## tetragonal Zr4IrPd (P4/mcc)
ML-r2SCAN results
formation energy per atom: -0.60 eV atom⁻¹

## orthorhombic Co2Po3TeSeBr3 (Pmm2)
ML-r2SCAN+rVV10 results
formation energy per atom: -0.30 eV atom⁻¹

## Y3Ga (P63/mmc)
ML-r2SCAN results
formation energy per atom: -0.34 eV atom⁻¹

## Pb2In2Si2O9 (Pna21)
ML-r2SCAN results
formation energy per atom: -2.19 eV atom⁻¹

## triclinic ScGa2BiAu2Se3S4 (P-1)
ML-r2SCAN results
formation energy per atom: -0.76 eV atom⁻¹

## monoclinic MgPO3·3H2O (P2_1/c)
ML-r2SCAN+rVV10 results
formation energy per atom: -1.68 eV atom⁻¹

## Na2HgTiS4 (C2)
ML-r2SCAN+rVV10 results
formation energy per atom: -1.13 eV atom⁻¹

## tetragonal NdCoSb2 (P4/nmm)
ML-r2SCAN results
formation energy per atom: -0.68 eV atom⁻¹

## monoclinic BaS4 (P2_1)
ML-r2SCAN+rVV10 results
formation energy per atom: -1.00 eV atom⁻¹

## monoclinic Sb2OPo2 (C2/m)
ML-r2SCAN+rVV10 results
formation energy per atom: -0.40 eV atom⁻¹

## Rh12Ir3Pt (P4/mmm)
ML-r2SCAN results
formation energy per atom: -0.01 eV atom⁻¹

## tetragonal ZrSc7Sn7 (I-4m2)
ML-r2SCAN results
formation energy per atom: -0.68 eV atom⁻¹

## Zr9V3Sn6B15C (Pm)
ML-r2SCAN results
formation energy per atom: -0.76 eV atom⁻¹

## Hf6Be3ZnSe7O9 (P-3m1)
ML-r2SCAN+rVV10 results
formation energy per atom: -2.50 eV atom⁻¹

## PbIn2SiO6 (C2/c)
ML-r2SCAN results
formation energy per atom: -2.03 eV atom⁻¹

## tetragonal Ga3Sn18P6Pt5 (I4/mmm)
ML-r2SCAN results
formation energy per atom: -0.19 eV atom⁻¹

## monoclinic Ti6WO15 (P2_1/m)
ML-r2SCAN+rVV10 results
formation energy per atom: -3.14 eV atom⁻¹

## tetragonal Sc2CoPd9 (P4/mmm)
ML-r2SCAN results
formation energy per atom: -0.57 eV atom⁻¹

## triclinic Cs2KMn4InCl12 (P-1)
ML-r2SCAN+U+rVV10 results
formation energy per atom: -1.76 eV atom⁻¹

## YRhAgGe2 (I-4m2)
ML-r2SCAN results
formation energy per atom: -0.60 eV atom⁻¹

## tetragonal PuTlFe8As4O26 (P4_32_12)
ML-r2SCAN+U results
formation energy per atom: -1.62 eV atom⁻¹

## cubic TcGe2Te4 (Fd-3m)
ML-r2SCAN results
formation energy per atom: 0.02 eV atom⁻¹

## monoclinic Rb3KAu2Bi2 (Pm)
ML-r2SCAN+rVV10 results
formation energy per atom: -0.48 eV atom⁻¹

## monoclinic SiICl2 (P2_1/c)
ML-r2SCAN results
formation energy per atom: -1.05 eV atom⁻¹